Surrogate-model predictions

| crystal | functional | remark | work of separation W_sep [J/m2] |
|---|---|---|---|
| hexagonal ZrB2(10-11)/hexagonal MgTe(10-10) | surrogate r2SCAN+rVV10 | this method failed a lab check: work of separation | 1.2 |
| hexagonal Ru(10-10)/bcc Nb(110) | surrogate r2SCAN+rVV10 | - | 5.9 |
| cubic Fe(110)/hexagonal NbSi2(0001) | surrogate r2SCAN+rVV10 | - | 4.9 |
| orthorhombic V3B4(001)/hexagonal MoTe2(0001) | surrogate r2SCAN+rVV10 | this method failed a lab check: work of separation | 1.8 |
| D022 NbGa3(001)/sulvanite-type Cu3TaTe4(100) | surrogate r2SCAN+rVV10 | this method failed a lab check: work of separation | 0.9 |
| fluorite-type NiSi2(110)/L12 NbRh3(100) | surrogate r2SCAN+rVV10 | - | 4.3 |
| γ-AgI(100)/orthorhombic RuSb2(110) | surrogate r2SCAN+rVV10 | - | 0.6 |
| hexagonal Hf(10-11)/rock-salt KF(100) | surrogate r2SCAN+rVV10 | this method failed a lab check: work of separation | 0.6 |
| P4/mmm Ca3BN3(110) on P-3m1 SrMg2N2(0001) | surrogate r2SCAN+rVV10 | - | 1.1 |
| trigonal IrGe4(10-11)/cubic YSb(100) | surrogate r2SCAN+rVV10 | - | 1.4 |
| TiAl(101) on SiO2(001) (α-cristobalite structure) | surrogate r2SCAN+rVV10 | this method failed a lab check: a work of adhesion's change between two substrates | 2.4 |
| bcc Na(110)/hexagonal Hf2S(10-12) | surrogate r2SCAN+rVV10 | - | 1.2 |
| Pnma NiSi(001) on P63/mmc TiSe(10-10) | surrogate r2SCAN+rVV10 | - | 1.5 |
| fcc Co(110)/trigonal MgI2(0001) | surrogate r2SCAN+rVV10 | this method failed a lab check: work of separation | 0.5 |
| hexagonal TaB2(10-12)/cubic Hg3S2Cl2(100) | surrogate r2SCAN+rVV10 | this method failed a lab check: work of separation | 2.3 |
| orthorhombic Pd7Se4(010)/cubic ThN(100) | surrogate r2SCAN+rVV10 | - | 2.8 |
| Pm-3n Mo3Ga(110) on Fm-3m Ir(110) | surrogate r2SCAN+rVV10 | - | 6.7 |
| trigonal Co2AlSi2(11-20)/cubic LaH2(110) | surrogate r2SCAN+rVV10 | - | 1.6 |
| orthorhombic Zr3AlN(001)/hexagonal InN(11-20) | surrogate r2SCAN+rVV10 | this method failed a lab check: work of separation | 3.2 |
| Zn(0001) on KMgF3(110) (cubic perovskite structure) | surrogate r2SCAN+rVV10 | this method failed a lab check: a work of adhesion's change between two substrates | 0.4 |
| InSe(0001) [P63/mmc]/cubic GaP(110) | surrogate r2SCAN+rVV10 | - | 0.2 |
| hexagonal NiSb(10-11)/TiSi2(111) [Fddd] | surrogate r2SCAN+rVV10 | - | 2.6 |
| trigonal BaMg2P2(0001)/cubic SrO(100) | surrogate r2SCAN+rVV10 | - | 1.1 |
| P63/mmc Co(10-11) on Pnma Ir3Si4(100) | surrogate r2SCAN+rVV10 | - | 3.8 |
| Fm-3m Pb(100) on Fm-3m Cu(111) | surrogate r2SCAN+rVV10 | - | 1.8 |
| fcc Au(110)/hexagonal Ru(10-11) | surrogate r2SCAN+rVV10 | - | 3.2 |
| hexagonal Cd(0001)/orthorhombic CrB(021) | surrogate r2SCAN+rVV10 | - | 2.6 |
| ε-TaN-type TaN(10−11) with a Pb(001) overlayer | surrogate r2SCAN+rVV10 | this method has passed no lab check, and failed one on pairs that react | 1.4 |
| rhombohedral Ni3C(01-12)/tetragonal Zr2Ni(110) | surrogate r2SCAN+rVV10 | - | 5 |
| cubic GaN(100)/enargite-type Cu3PSe4(010) | surrogate r2SCAN+rVV10 | - | 1.8 |
| I4/mcm CoSn2(100) on Pmmn Cu3Ge(001) | surrogate r2SCAN+rVV10 | - | 1.7 |
| I4/mmm SrGa4(112) on Pm-3m LaPd3(110) | surrogate r2SCAN+rVV10 | - | 2.6 |